Rough figures, taken from calculations and perturbed at random.

For reference, the approximate r2SCAN lowest obtained energy ΔE_min at 4.98 Å defect spacing and charge 0, measured from the closest-pair configuration for F on O's site next to Zn on In's site in bixbyite In2O3 (Ia-3) is about 0.5 eV.
The hole barrier from SnSe₂ into Mo₀.₇₅W₀.₂₅S₂ for Mo0.75W0.25S2 on SnSe2 (remark: this method failed a lab check: barrier for holes), according to approximate r2SCAN+rVV10 with HSE06 band edges, is about -0.4 eV.
For Ga substituting for Ge or Si at the Ge/Si(111) heterointerface (1.95×10¹⁴ per cm²), we find the approximate r2SCAN dopant segregation energy (interface minus Ge bulk) to be about 0.02 eV.
Approximate r2SCAN predicts the migration barrier in the (0 0 1) plane for lithium diffusing interstitially in hexagonal BN (charge state +1) to be about 0.42 eV.
The approximate r2SCAN prediction for the partitioning energy (bulk AlAs minus bulk GaAs) of antimony occupying the arsenic site at the boundary between the AlAs layer and the underlying GaAs(001) (1.56×10¹⁴ per cm²) is 0.32 eV.
The approximate HSE06 prediction for the segregation energy E_seg from the GaAs interior of F_i at the Al₀.₂₅Ga₀.₇₅As/GaAs(001) heterointerface (1.56×10¹⁴ per cm²) is about -0.58 eV.
The approximate r2SCAN (Ansatz, unrelaxed, k points: 4) prediction for the electron Schottky barrier shift ΔφBn of Al for Si in plane 2 (site 1, with 4 Si as neighbours) at a contact of amorphous Ti0.33Si0.67 on Si, sample 2 is about 0.46 eV.
The approximate HSE06 functional places the Eb for neutral pair from neutral constituents (> 0 is attractive) for the (Al_Mg + Hᵢ) complex in MgO at about 3.04 eV.
If you need the peak energy of the highest guest-atom jump for vacancy-assisted diffusion of substitutional aluminum on indium sites in InP (charge state -3), approximate HSE06 gives 2.1 eV.
Applied to the (Si_Y + Hᵢ) complex in cubic Y₂O₃ (Ia3̄), approximate HSE06 gives the transition level (2+/0) below Ec as 2.22 eV.
The electron Schottky barrier shift ΔφBn that approximate r2SCAN (VASP, relaxed, force limit: 0.01) assigns to a-Ti₀.₅₀Si₀.₅₀/Si contact sample #10 with Si-site Se in the film (site #9, neighbors 5 × Ti, 1 × Si) is about 0.01 eV.
Applied to the N-on-As or N-on-P substitutional defect at the interface of In₀.₅Ga₀.₅P on (001) GaAs (0.78×10¹⁴ per cm²), approximate r2SCAN gives the segregation energy E_seg from the GaAs interior as about -0.27 eV.
Estimated lowest obtained energy ΔE_min at 3.08 Å defect spacing and charge 0, measured from the closest-pair configuration for S on N's site next to Zn on Al's site in wurtzite AlN (P63mc) (approximate r2SCAN): 0.38 eV.
The approximate r2SCAN+rVV10 with HSE06 band edges functional places the electron barrier from PtTeS into ZrSeS for ZrSeS on PtTeS at about 0.45 eV.
Approximate r2SCAN predicts the solute–vacancy pair binding energy (negative = repulsive) for vacancy-assisted diffusion of substitutional tin on platinum sites in Pt to be about 0.15 eV.
If approximate r2SCAN+rVV10 with HSE06 band edges is used for LaRh (001) deposited on MoO₃ (100) (remark: this method failed a lab check: a barrier's change between two metals on one substrate), the resulting EF − Ev at the interface is 2.56 eV.
In approximate HSE06, the Eb for EF at midgap (> 0 is attractive) associated with the (La_Hf + Mg_Hf) complex in HfO₂ (Pca2₁) is -0.19 eV.
